- Ra$_2$LaBa$_2$CoTe$_7$ [P-1]: ML-r²SCAN+U electron effective mass m* 6 mₑ